Approximate values from a learned model for possibly hypothetical materials (not simulated directly):

SrZrO3/PbSnO3 on PbSnO3(001) was studied in an ML model of a dielectric-dependent hybrid with spin–orbit coupling (remark: this method failed a lab check), where its VBO (SrZrO3 relative to PbSnO3) equals -1.07 eV. Within ML-r2SCAN meta-GGA, Al-Ta-O glass (cation ratio Al:Ta = 71:29) (remark: a learned potential made the glass) is found to have a static relative permittivity εr of 11.2.